Rough figures, taken from calculations and perturbed at random

Compound & Space group & Case & Theory & Remark & Result \\
\hline
monoclinic hafnium(IV) oxide & - & defect pair of a Ca dopant on a Hf site and a Si dopant on a Hf site (Ca_Hf–Si_Hf) & approximate HSE06 & some electrons of Ca_Hf–Si_Hf(-3) may be the host's own; some electrons of Ca_Hf–Si_Hf(-4) may be the host's own; Ca_Hf–Si_Hf(-4) may not be converged & (3-/4-) CTL below the CBM -0.02 eV \\
beta-trisilicon tetranitride & - & defect pair of a P dopant on a Si site and a Si-on-N antisite (P_Si–Si_N) & approximate HSE06 & P_Si–Si_N(0) can rearrange into a lower defect; P_Si–Si_N(-1) can rearrange into a lower defect; P_Si–Si_N can rearrange into a lower defect & (0/-) CTL below the CBM 2.88 eV \\
hafnium zirconate & Pc & defect pair of a W dopant on a Hf site and an Y dopant on a Zr site (W_Hf–Y_Zr), alloy with ordered site occupancy & approximate HSE06 & some electrons of W_Hf–Y_Zr(-4) may be the host's own; some electrons of W_Hf–Y_Zr(-5) may be the host's own & (4-/5-) CTL below the CBM -0.19 eV \\